Within ML-r2SCAN meta-GGA, La22.4Al9.3Si6.9O61.4 glass (remark: a learned potential made the glass) is found to have an estimated electronic band gap taking tail states into account of 4.2 eV.

Within ML-HSE06 hybrid DFT, amorphous La38Mg34Si16Sr12 oxide (remark: a learned potential made the glass) is found to have an estimated electronic band gap taking tail states into account of 5.0 eV.

Si–Y–Al–O–N glass (20.9 at.% Si, 10.6 at.% Y, 5.1 at.% Al, 59.6 at.% O and 3.8 at.% N) was studied in ML-r2SCAN meta-GGA (remark: a learned potential made the glass), where its estimated electronic band gap taking tail states into account equals 4.2 eV.

Within ML-r²SCAN+D3, GeSiSbTeSe glass (atomic ratio Ge:Si:Sb:Te:Se = 20:8:13:23:36) (remark: a learned potential made the glass) is found to have an estimated band gap Eg excluding band-tail states of 1.4 eV.